Machine-learning estimates, not calculations

Formula	Method	Work of separation [J/m²]
C(111) [Fd-3m]/CsS(010) [Immm]	ML-predicted r2SCAN+rVV10	1
TmTl(110) [Pm-3m]/VIr3(110) [Pm-3m]	ML-predicted r2SCAN+rVV10	4.23